CsSbTeO6 in P-31c, (10-10) surface by ML-r2SCAN → VBM depth below vacuum 6.36 eV
AgInSe2(10-10) slab in #176 by ML-r²SCAN+rVV10 → VBM depth below vacuum 5.74 eV
Cs3Au2Cl6F3(0001) slab in #164 by ML-r2SCAN → VBM depth below vacuum 6.76 eV
Ta(O2)F5(110) slab in #44 by ML-r²SCAN+rVV10 → VBM depth below vacuum 9.29 eV
GeSiB5 in C2/m, (010) surface by ML-r²SCAN+rVV10 → VBM depth below vacuum 4.97 eV
CuNbO3(10-10) slab in #167 by ML-PBEsol → VBM depth below vacuum 5.08 eV
AgAuF4 in I4/mcm, (312) surface by ML-r2SCAN → VBM depth below vacuum 7.23 eV
SbPSe3(001) slab in #62 by ML-r²SCAN+rVV10 → VBM depth below vacuum 5.24 eV